| formula | symmetry | functional | lowest photon energy with direct absorption coefficient α_dir ≥ 1 μm⁻¹ [eV] |
|---|---|---|---|
| rhombohedral Al2SrCl6 | R3, #146 | ML-r2SCAN+rVV10 shifted to the HSE06 gap | 5.4 |